Machine-learning estimates, not calculations

compound & space group & system & functional & remark & result \\
\hline
monoclinic ZrO2 & P21/c & Ni on Zr's site next to Ti on Zr's site & surrogate HSE06 & shallow levels aren't counted & (−/2−) level relative to the valence band maximum 1.66 eV \\
3C-SiC & F-43m & Be on C's site next to Ga on C's site & ML-HSE06 & - & pair binding energy for (Be$_{\mathrm{C}}$-Ga$_{\mathrm{C}}$)′ from Be$_{\mathrm{C}}$′ + Ga$_{\mathrm{C}}^{×}$ (isolated defects minus complex) 1.16 eV \\
diamond cubic silicon & - & Fe$_{\mathrm{i}}$–Co$_{\mathrm{i}}$ center & ML-HSE06 & - & pair binding energy for (Co$_{\mathrm{i}}$-Fe$_{\mathrm{i}}$)$^{×}$ from Co$_{\mathrm{i}}^{×}$ + Fe$_{\mathrm{i}}^{×}$ (isolated defects minus complex) 0.34 eV \\
monoclinic hafnium oxide (HfO$_2$) & P2$_1$/c & N$_{\mathrm{i}}$ diffusion, monoclinic, q = -3 & surrogate r²SCAN & - & migration barrier 2.32 eV \\
wurtzite gallium nitride & P6$_3$mc & Y$_{\mathrm{Ga}}$–Sc$_{\mathrm{Ga}}$ center & surrogate HSE06 & - & pair binding energy for (Sc$_{\mathrm{Ga}}$-Y$_{\mathrm{Ga}}$)$^{×}$ from Sc$_{\mathrm{Ga}}^{×}$ + Y$_{\mathrm{Ga}}^{×}$ (isolated defects minus complex) 0 eV \\
beta-Si3N4 & P63/m & Se on N's site next to Ta on Si's site & estimated HSE06 & shallow levels aren't counted & (0/−) level relative to the valence band maximum 4.72 eV \\
zinc-blende CdTe & F-43m & Ag on Cd's site next to interstitial Fe & ML-HSE06 & shallow levels aren't counted & (0/−) level relative to the valence band maximum 1.32 eV \\
zinc-blende gallium phosphide & F-43m & Na$_{\mathrm{i}}$–Ga$_{\mathrm{i}}$ center & estimated HSE06 & - & pair binding energy for E$_F$ = E$_v$ + E$_g$/2 (isolated defects minus complex) -0.14 eV \\
cubic boron arsenide & F-43m & Si$_{\mathrm{B}}$–In$_{\mathrm{B}}$ center & ML-predicted HSE06 & - & pair binding energy for neutral defects (isolated defects minus complex) -0.1 eV \\
rutile SnO2 & P42/mnm & Ca on Sn's site next to Nb on Sn's site & estimated HSE06 & - & pair binding energy for n-type limit, E$_F$ = E$_c$ (isolated defects minus complex) 1.37 eV \\
zinc-blende gallium arsenide & - & H$_{\mathrm{i}}$–Sc$_{\mathrm{Ga}}$ center & ML-estimated HSE06 & - & pair binding energy for (Sc$_{\mathrm{Ga}}$-H$_{\mathrm{i}}$)$^{•}$ from Sc$_{\mathrm{Ga}}^{×}$ + H$_{\mathrm{i}}^{•}$ (isolated defects minus complex) 0.25 eV \\
monoclinic IGZO (InGaZnO$_4$) & P2/m & Lu$_{\mathrm{In}}$–Ag$_{\mathrm{Ga}}$ center, atomically ordered alloy & ML-predicted HSE06 & shallow levels aren't counted & (0/−) level relative to the valence band maximum 0.92 eV \\